A fitted model's guesses for known or invented materials (not calculations):

Formula  Functional  Remark  p-SBH [eV]
PtS2(0001) covered by Fe3Si(100)  ML-r2SCAN+rVV10 with HSE06 band edges  this method failed a lab check  0.5